SrSnS2 [Pmc21, #26] was studied in ML-r²SCAN, where its mean κ_lat at 300 K with no phonon–isotope scattering (r2SCAN phonon BTE) equals 1.8 W m-1 K-1.

In2SnHgB6S13 [P-1, #2] was studied in ML-r²SCAN, where its mean κ_lat at 300 K with no phonon–isotope scattering (r2SCAN phonon BTE) equals 0.7 W m-1 K-1.

Within ML-r²SCAN, Ca2C3N [C2/m, #12] (for T = 300 K) is found to have a κ_lat without phonon-isotope scattering of 7 W m-1 K-1.

α-UO2(OH)2 (for T = 300 K) was studied in ML-r²SCAN+rVV10, where its κ_lat without phonon-isotope scattering equals 8 W m-1 K-1.

Within ML-r²SCAN+U, TiGeO4 [Pmmm, #47] (for T = 300 K) is found to have a κ_lat without phonon-isotope scattering of 14 W m-1 K-1.

Within ML-r²SCAN, CsKCu2TeS [Pmmn] (temperature: 300) is found to have a mean κ_lat at 300 K with no phonon–isotope scattering (r2SCAN phonon BTE) of 0.6 W m-1 K-1.

MnAlSi [P4/nmm, #129] (for T = 300 K) was studied in ML-r²SCAN, where its κ_lat without phonon-isotope scattering equals 28 W m-1 K-1.

Within ML-r²SCAN, FeB12As2 [P-3] (at 300 K) is found to have a κ_lat without phonon-isotope scattering of 47 W m-1 K-1.

Within ML-r²SCAN+rVV10, Ga8Sb3As2P3 [P2, #3] is found to have a mean κ_lat at 300 K with no phonon–isotope scattering (r2SCAN phonon BTE) of 21 W m-1 K-1.

LiTa3Ir3AlSn2 [Imm2, #44] (for T = 300 K) was studied in ML-r²SCAN, where its κ_lat without phonon-isotope scattering equals 15 W m-1 K-1.

KLi2VS4 [I-42m] was studied in ML-r²SCAN+rVV10, where its mean κ_lat at 300 K with no phonon–isotope scattering (r2SCAN phonon BTE) equals 1.5 W m-1 K-1.

SrCl2 [P-62m, #189] (for T = 300 K) was studied in ML-r²SCAN+rVV10, where its κ_lat without phonon-isotope scattering equals 1.0 W m-1 K-1.